Surrogate-model predictions

With ML-estimated r2SCAN+rVV10, we obtain for Ru (0001)/PdSi (101) a W_sep of 3.69 J/m^2.
Calculations on NaYS2 (10-14)/SrS2 (100) with ML-estimated r2SCAN+rVV10 yield a W_sep of 0.65 J/m^2.
With ML-estimated r2SCAN+rVV10, we obtain for CuS2 (110)/HfGe2 (021) a W_sep of 1.39 J/m^2.
With ML-estimated r2SCAN+rVV10, we obtain for IrO2 (101)/ZrW2 (111) a W_sep of 5.97 J/m^2.